# Predictions of a model fitted to DFT for possibly hypothetical materials (not simulated directly)

ordered MnRhNiIn0.5Al0.5 (P-4m2)
functional: ML-r2SCAN
spin polarization P of the electric current: 67 %

LaMn2Ir3 (P6/mmm)
functional: ML-r2SCAN
spin polarization P of the electric current: 9 %